Calculated results with some random noise added

With approximate HSE06, we obtain for substitutional Mg on the Ga site adjacent to one Hf atom in place of a host Ga atom in β-Ga2O3 a binding energy (positive if they attract) (Fermi level at mid-gap) of 0.15 eV.